Machine-learning estimates, not calculations

1. ZrO2, Ge in interstitial configuration [0], tetragonal: ML-estimated r2SCAN migration barrier 1.23 eV